ML-r2SCAN shifted to the HSE06 gap gives triclinic Ta₂Mg₅CaO₂N₆ in No. 1 an Abbe number Vd of 14.

ML-r2SCAN shifted to the HSE06 gap + SOC predicts that monoclinic U₂Cs₂O₇ in No. 12 has an Abbe number Vd of 21.

ML-r2SCAN+U shifted to the HSE06 gap predicts that orthorhombic AlFe₃As₄O₁₆ in No. 31 has an Abbe number Vd of 23.

ML-r2SCAN+rVV10 shifted to the HSE06 gap predicts that Ge14H22Cu3O16S2 in P-1 has an Abbe number Vd of 19.

ML-r2SCAN shifted to the HSE06 gap gives Sr2CaGdSc3O9 in I4/mmm an Abbe number Vd of 40.

ML-r2SCAN shifted to the HSE06 gap + SOC predicts that rhombohedral MnRb₆Br₈ in No. 148 has an Abbe number Vd of 36.

ML-r2SCAN+rVV10 shifted to the HSE06 gap predicts that monoclinic C₁₄H₁₀CoI₈O₂ in No. 12 has an Abbe number Vd of 15.

ML-r2SCAN+rVV10 shifted to the HSE06 gap gives triclinic C₂₂H₂₆N₄O₂S₂ in No. 2 an Abbe number Vd of 17.

ML-r2SCAN+rVV10 shifted to the HSE06 gap gives tetragonal RaHI in No. 129 an Abbe number Vd of 24.

ML-r2SCAN+U shifted to the HSE06 gap gives monoclinic VMgAs₂O₇ in No. 14 an Abbe number Vd of 31.

ML-r2SCAN shifted to the HSE06 gap predicts that monoclinic NpYNa₂O₆ in No. 14 has an Abbe number Vd of 17.

ML-r2SCAN+rVV10 shifted to the HSE06 gap gives monoclinic C₁₃H₁₅NOSe₂ in No. 4 an Abbe number Vd of 17.

ML-r2SCAN shifted to the HSE06 gap gives trigonal SnK₂Se₆O₂₁ in No. 147 an Abbe number Vd of 43.

ML-r2SCAN+rVV10 shifted to the HSE06 gap predicts that monoclinic Np₃Tl₃SiPb₆Cl₂₆ in No. 10 has an Abbe number Vd of 27.

ML-r2SCAN+rVV10 shifted to the HSE06 gap gives triclinic C₁₀H₁₆N₆O₄S in No. 2 an Abbe number Vd of 26.

ML-r2SCAN+rVV10 shifted to the HSE06 gap gives orthorhombic SnTi₂O₆ in No. 60 an Abbe number Vd of 24.

ML-r2SCAN+U shifted to the HSE06 gap gives KAlVF6 in Imma an Abbe number Vd of 81.

ML-r2SCAN shifted to the HSE06 gap predicts that monoclinic ReTiBa₂Cs₂O₈ in No. 8 has an Abbe number Vd of 14.

ML-r2SCAN+rVV10 shifted to the HSE06 gap predicts that Cs2Li2TeSe in P4mm has an Abbe number Vd of 13.

ML-r2SCAN+U shifted to the HSE06 gap gives monoclinic TiSrBaF₇ in No. 14 an Abbe number Vd of 80.

ML-r2SCAN+rVV10 shifted to the HSE06 gap predicts that triclinic Ge₂₂H₁₆S₂O₁₂ in No. 2 has an Abbe number Vd of 10.

ML-r2SCAN+rVV10 shifted to the HSE06 gap gives Cs2K3TlCl6 in C2/m an Abbe number Vd of 34.

ML-r2SCAN shifted to the HSE06 gap gives orthorhombic Cd₄Sr₄TeS₃O₄ in No. 45 an Abbe number Vd of 12.

ML-r2SCAN+U shifted to the HSE06 gap gives cubic LiRb₂AsF₆ in No. 225 an Abbe number Vd of 40.

ML-r2SCAN shifted to the HSE06 gap gives rhombohedral Nb₇BiO₁₉ in No. 160 an Abbe number Vd of 20.

ML-r2SCAN shifted to the HSE06 gap predicts that Sr3BaTi4O12 in C2 has an Abbe number Vd of 20.

ML-r2SCAN+rVV10 shifted to the HSE06 gap gives triclinic PuAgH₂Cl₈ in No. 2 an Abbe number Vd of 9.

ML-r2SCAN shifted to the HSE06 gap gives monoclinic Cr₄ScYCs₂O₁₆ in No. 9 an Abbe number Vd of 17.

ML-r2SCAN shifted to the HSE06 gap gives monoclinic TiPaAgO₅ in No. 7 an Abbe number Vd of 24.

ML-r2SCAN shifted to the HSE06 gap predicts that cubic La₃CsF₁₀ in No. 225 has an Abbe number Vd of 88.

ML-r2SCAN shifted to the HSE06 gap + SOC predicts that TlSb(PO4)2 in P-3 has an Abbe number Vd of 37.

ML-r2SCAN+rVV10 shifted to the HSE06 gap gives monoclinic B₁₇H₁₉NO₃ in No. 4 an Abbe number Vd of 36.